Surrogate-model predictions

## cubic LaH2 (110) deposited on cubic Ta (110)
ML-predicted r²SCAN+rVV10 results
W_sep: 1.92 J/m^2

## cubic Ti2C (111) deposited on cubic Yb (110)
ML-predicted r²SCAN+rVV10 results
W_sep: 2.18 J/m^2

## cubic Mo3Ge (100) deposited on monoclinic BiVO4 (11-1)
ML-predicted r²SCAN+rVV10 results
remark: this method failed a lab check: work of separation
W_sep: 2.09 J/m^2

## cubic C (100) deposited on tetragonal NiSi3P4 (100)
ML-predicted r²SCAN+rVV10 results
W_sep: 2.02 J/m^2

## cubic Ca (111) deposited on rhombohedral Ba3Nb2O8 (0001)
ML-predicted r²SCAN+rVV10 results
remark: this method failed a lab check: work of separation
W_sep: 0.62 J/m^2

## Pm-3m ScAl3(100) on P4/mmm NbRu(110)
ML-predicted r²SCAN+rVV10 results
W_sep: 4.01 J/m^2

## cubic SrTiO3 (100) deposited on tetragonal MgGeP2 (100)
ML-predicted r²SCAN+rVV10 results
W_sep: 0.86 J/m^2

## monoclinic Ba2TiO4 (10-1) deposited on monoclinic ZrS3 (001)
ML-predicted r²SCAN+rVV10 results
W_sep: 0.52 J/m^2

## tetragonal Mo5Ge3 (100) deposited on orthorhombic LaBO3 (101)
ML-predicted r²SCAN+rVV10 results
remark: this method failed a lab check: work of separation
W_sep: 1.23 J/m^2

## Ibam Ba2ZnSb2(011) on F-43m BN(110)
ML-predicted r²SCAN+rVV10 results
W_sep: 0.57 J/m^2

## Fm-3m Co(111) on R-3m KErTe2(0001)
ML-predicted r²SCAN+rVV10 results
remark: this method failed a lab check: work of separation
W_sep: 0.37 J/m^2

## tetragonal HfH2 (101) deposited on tetragonal CoGa3 (111)
ML-predicted r²SCAN+rVV10 results
W_sep: 2.29 J/m^2